{"compound": "MoKRbO4", "space_group": "C2/c", "method": "ML-DFT-r2SCAN", "effective mass of holes [m0]": 8.8}
{"compound": "Cu6Fe2V", "space_group": "C2/m", "method": "ML-DFT-r2SCAN", "formation energy per atom [eV/atom]": 0.08}
{"compound": "Ba2Na2Ca3Zn2Ga2", "space_group": "C2", "method": "ML-DFT-r2SCAN", "formation energy per atom [eV/atom]": -0.21}
{"compound": "PoS2", "space_group": "R-3m", "method": "ML-DFT-r2SCAN", "effective mass of holes [m0]": 0.90}
{"compound": "BiBaO3", "space_group": "P21/c", "system": "C in an interstitial position (C_i), optimal growth conditions for forming the defect", "method": "ML-r²SCAN with HSE06 band edges", "remark": "further charges may be stable", "midgap formation energy [eV]": 4.20}
{"compound": "Zr3O(10-11) (R-3c)/C(100) (Fd-3m) interface", "method": "ML-r²SCAN+rVV10", "remark": "this method failed a lab check", "work of separation W_sep [J/m^2]": 4.65}
{"compound": "GaMg2C3", "space_group": "P-3m1", "method": "ML-r²SCAN+rVV10", "B_0 [GPa]": 108}
{"compound": "Fm-3m NaCl(100) on F-43m ZnS(100)", "method": "ML-r²SCAN+rVV10 with HSE06 band edges", "valence band offset ΔE_v (positive if lower in ZnS) [eV]": -2.49}
{"compound": "Sr3P6O6N8", "space_group": "P-3", "system": "C on the N site (C_N)", "method": "ML-DFT-HSE06", "remark": "further charges may be stable", "(0/-1) charge transition level above the VBM [eV]": 1.37}
{"compound": "Ir2In4Br", "space_group": "R-3m", "method": "ML-r²SCAN+rVV10", "B_0 [GPa]": 54}
{"compound": "Mn9Se8", "space_group": "P1", "method": "ML-r²SCAN+rVV10", "effective mass of holes [m0]": 1.74}
{"compound": "CuAg6F8", "space_group": "C2/m", "method": "ML-DFT-HSE06", "estimated energy band gap [eV]": 1.94}